Surrogate-model predictions

ML-predicted r2SCAN+rVV10 predicts that P6/mmm BaAg5(0001) on C2/m NiPS3(001) (remark: this method failed a lab check: work of separation) has a work of separation of 0.87 J/m².